Neither calculated nor measured, every value below is a machine-learned model's estimate of what the named method would find. Some random noise has been added.

Our ML-predicted r2SCAN meta-GGA estimate of the interfacial segregation energy for one Co atom in an interstitial position at an interface site in the Ba₀.₈La₀.₂O₁.₁/Si(001) stack (remark: an idealized interface; a learned potential made the glass) is about -0.9 eV.
For the Cr₃Si (A15)/Si(001) interface with an extra Mn atom between lattice sites (remark: an idealized interface), the ML-predicted r2SCAN meta-GGA interface segregation energy (lowest-energy interface site minus semiconductor bulk site) is -2.3 eV.
Within ML-predicted r2SCAN+rVV10, the interfacial work of separation for the Ir(111)/OsO₂(110) interface after the addition of Cl impurities at 1.2e15 cm⁻² (remark: this method has passed no lab check, and failed one on pairs that react) comes to 1.74 J/m².
The ML-predicted r2SCAN+rVV10 data give the work of separation (relaxed separated slabs minus the joined interface, per unit area, with the impurity on its preferred side) for Os(0001) on Pd₂Si(112̄1) with a sheet density of 1.3e15 S atoms per cm² trapped beneath the film (remark: this method has passed no lab check, and failed one on pairs that react) as 1.8 J/m².
The ML-predicted r2SCAN meta-GGA value of the interface segregation energy for the P-on-Si substitution at the buried interface of NbH₂-covered Si(110) (remark: an idealized interface) is about -1.0 eV.
For substitutional Bi on the Ge site placed at the IrGe-on-Ge(110) interface (remark: an idealized interface), the ML-predicted r2SCAN meta-GGA solute segregation energy (energy with the dopant at its preferred interface site less that with it in the semiconductor) is -1.8 eV.
The ML-predicted HSE06 hybrid DFT number for the total binding energy of a complex of one vacancy and three Ga and one Bi on adjoining lattice sites in diamond-cubic Ge (No. 227) (remark: all defects neutral) is 3.2 eV.
The binding energy (positive if they attract) (between neutral defects) that ML-predicted HSE06 hybrid DFT assigns to a vacancy–Si defect pair (V$_\text{Al}$–Si$_\text{As}$) in zinc-blende AlAs is about 1.12 eV.
The relaxed separation energy per unit area obtained with ML-predicted r2SCAN meta-GGA for the Sb(0001)/ZrO2-terminated BaZrO₃(001) interface after the addition of 2.4e14 Cl atoms per square centimetre (remark: not checked against measurements) is about 0.2 J/m².
We report the ML-predicted r2SCAN+rVV10 film-substrate work of separation (including relaxation, with the impurity remaining on the surface where it is more stable) for a film of Au(111) on W₂C(111) with an amount of Al equivalent to 0.15 ML at the interface (remark: this method has passed no lab check, and failed one on pairs that react) as about 3.01 J/m².
